Estimates, from a fitted model

Columns: ML-estimated ΔH_f [eV/atom]; ML-estimated volume per atom [Å³]; ML-estimated hardness [GPa]
MoTe is -0.26, 23, 2.4
Ta$_{0.9}$Nb$_{0.1}$B$_{1.92}$ is -0.68, 8.9, 26
lithium dihydrogen phosphite (P2$_{1}$/c, No. 14) is -1.82, 10.7, 2.3
CuWF$_{6}$ (P$\bar{1}$, No. 2) is -2.34, 13.9, 2.7
MoAg is 0.26, 16.3, 2.6
Mn$_{2}$As$_{4}$O$_{13}$ is -1.61, 10.3, 8
K$_{3}$PtI$_{6}$Cl is -1.03, 38, 0.66
Ca$_{2}$Mg$_{3}$H$_{10}$ is -0.39, 10.9, 3.9
GdSi4AlCo2 is -0.56, 15.0, 7.1
cobalt oxyfluoride is -1.60, 10.5, 7.1
IrS$_{3}$Ag$_{2}$ is -0.26, 18.7, 1.7
Si4Os is -0.27, 14.6, 11
RbFeBr$_{4}$ is -1.17, 34, 0.67
boron selenide is -0.23, 22, 3.0
nickel dioxide is -0.77, 9.8, 11
K(CuTe)$_{2}$ is -0.49, 25, 1.0